At the ML-r2SCAN level, OsLaSiH₂ in P6₃/mmc shows a transport spin polarisation of 2 %.

At the ML-r2SCAN level, CoMn₃Se₆ in R3 shows a transport spin polarisation of 100 %.